Values estimated by a neural network for possibly hypothetical materials.

At the ML-r2SCAN+rVV10 with HSE06 band edges level, a Co(0001)/MgCO3(10−14) stack shows an electron Schottky barrier of 2.7 eV.

According to ML-DFT (r2SCAN), orthorhombic Rh1 Sc1 Sr1 (Cmcm) has a predicted energy gap of 0.0 eV.

At the ML-r2SCAN with hybrid band edges level, amorphous Ta0.7Zr0.3O2.35 on monolayer WS2 (remark: a learned potential made the glass; this method failed a lab check) shows a conduction band offset (CBO, Ta0.7Zr0.3O2.35 relative to WS2) of 0.8 eV.

According to ML-DFT (r2SCAN), monoclinic As4 Cd1 (P2_1/c) has an electronic part of the relative permittivity (ε_el) of 15.

According to ML-DFT (r2SCAN), orthorhombic O8 Sn3 Zr1 (Cmmm) (temperature: 300) has a directionally averaged lattice thermal conductivity κ_l at 300 K for a monoisotopic composition (Peierls–Boltzmann equation, r2SCAN) of 33 W/mK.

According to ML-DFT (r2SCAN), the Tl3Si–a-ZrO2 interface (remark: a learned potential made the glass) has an unrelaxed work of adhesion of 0.5 J/m2.

According to ML-DFT (r2SCAN), Pt3Pd4Si4 (Immm) has a shear modulus of elasticity of 56 GPa.

At the ML-DFT (r2SCAN) level, monoclinic Co2 Hf3 O12 Pb3 (C2/c) shows a bulk modulus of 135 GPa.

At the ML-r2SCAN+rVV10 on a learned potential's paths level, Mg_i diffusion in tetragonal Hg1 Mg2 Sn1 Te4 (I-42m) (path: the easiest) shows a migration barrier of 0.6 eV.

According to ML-hybrid DFT (HSE06), an antimony substitutional on tellurium in orthorhombic Sc1 Te3 Y1 (Cmcm) (remark: further charges may be stable) has a donor level (+/0) above E_v of 0.0 eV.

According to ML-r2SCAN and r2SCAN+rVV10, tetragonal Ba2 Bi2 Ca2 Se1 (I4/mmm) has an electronic part of the relative permittivity (ε_el) of 10.

According to ML-DFT (r2SCAN), amorphous Ti42Y41Co17 oxide (remark: a learned potential made the glass) has a dielectric constant κ (static) of 22.

At the ML-r2SCAN+rVV10 with HSE06 band edges level, a Ni(111)/YTaO4(010) stack shows an electron Schottky barrier of 1.2 eV.

According to ML-r2SCAN+U, CuMnRuO6 (C2/c) has a plasma energy of 0.7 eV.

According to ML-DFT (r2SCAN), the gold–vanadium anti-site defect pair in monoclinic Au8 Mg2 V1 (C2/m) (charge: 0) has a close anti-site pair energy of 0.2 eV.

At the ML-r2SCAN with HSE06 band edges level, a carbon substitutional on arsenic in monoclinic As1 Rh1 Sb1 (P2_1/c) (in the growth limit that most favours this defect) (remark: further charges may be stable) shows a ΔH_f (E_F = E_VBM + E_g/2) of 3.7 eV.

According to ML-r2SCAN+rVV10, the TiSi2(021) [Cmcm]/tetragonal NbAs(001) interface, coincidence cell 3 (remark: this method failed a lab check) has a W_sep of 4.0 J/m2.

According to ML-DFT (r2SCAN), amorphous Co52B22Fe26 (remark: a learned potential made the glass) has a formation energy E_f of 0.0 eV atom⁻¹.

According to ML-r2SCANh, monoclinic Hg5 Se12 Zn7 (P2_1) has a low-frequency dielectric constant of 13.

According to ML-r2SCAN+rVV10, the orthorhombic Ca1 Cs1 Sb1 (210) surface (Pnma) has a γ_surf of 0.4 J/m2.

At the ML-r2SCAN with HSE06 band edges level, AuPb2 on AlN(0001) (remark: this method failed a lab check) shows an electron Schottky barrier of 2.1 eV.

According to ML-DFT (r2SCAN), orthorhombic Co6 Hf5 Mg1 (Immm) has a shear modulus of elasticity of 87 GPa.

At the ML-r2SCAN+U and HSE06 level, monoclinic B1 Ni1 O5 Sb1 (C2/c) shows a low-frequency dielectric constant of 10.

According to ML-r2SCAN+rVV10, rhombohedral La1 P1 S1 Sr1 (R3m) (remark: without LO-TO splitting) has a highest optical phonon frequency at Γ of 262 cm⁻¹.

At the ML-DFT (r2SCAN) level, monoclinic Al1 Cu3 O6 (P2/c) shows a bulk modulus of 151 GPa.

According to ML-HSE06+SOC, the CdSe/Ge heterojunction, strained to In0.5Al0.5Sb (110) (remark: this method failed a lab check) has a band offset VBM(CdSe) − VBM(Ge) of -1.5 eV.

According to ML-r2SCAN+rVV10, the tetragonal ZrO2(101)/tetragonal Mn2Au(001) interface, coincidence cell 2 (remark: this method failed a lab check) has a W_sep of 1.5 J/m2.

At the ML-r2SCAN with HSE06's shift level, amorphous Sc36Ta33B31 oxide (remark: a learned potential made the glass; this method failed a lab check) shows a predicted Tauc band gap of 5.1 eV.

According to ML-DFT (r2SCAN), tetragonal Al8 Co4 F6 O15 (P4_2/mmc) has a high-frequency dielectric constant ε_∞ (r2SCAN) of 3.9.

According to ML-r2SCAN+rVV10 with HSE06 band edges, I4/mcm Ir3Si(001) on Pm-3m SrTiO3(110) (remark: this method failed a lab check) has an electron Schottky barrier of 0.3 eV.

According to ML-HSE06+SOC, In0.0625Al0.9375Sb/In0.25Al0.3125Ga0.4375Sb on In0.5625Al0.4375Sb(001) (remark: this method failed a lab check) has a band offset CBM(In0.25Al0.3125Ga0.4375Sb) − CBM(In0.0625Al0.9375Sb) of -0.4 eV.

According to ML-DFT (r2SCAN), trigonal Ba3 O2 S1 (P-3m1) has a bulk modulus of 60 GPa.